Machine-learning estimates, not calculations

Crystal; Method; Remark; W_sep [J m⁻²]
CsCl(100) covered by CoAl(110); ML-r2SCAN+rVV10; this method failed a lab check: work of separation; 0.45
Ti-terminated PbTiO3(100) (tetragonal perovskite type)/CuAu(101) interface; ML-r2SCAN+rVV10; this method failed a lab check: a work of adhesion's change between two substrates; 0.97
Pnma NiSi(011) on Pnma TiSi(210); ML-r2SCAN+rVV10; -; 2.91
hexagonal CdSe(10-10) covered by Zr2Se(010); ML-r2SCAN+rVV10; this method failed a lab check: work of separation; 1.62
Al(110) covered by NbSi2(10-10); ML-r2SCAN+rVV10; -; 3.39
Fm-3m NbN(100) on Im-3m Fe(110); ML-r2SCAN+rVV10; -; 2.89
NdPt2(100) covered by Ir(110); ML-r2SCAN+rVV10; -; 4.57
PtS(001) covered by δ-NbN(100); ML-r2SCAN+rVV10; this method failed a lab check: work of separation; 1.14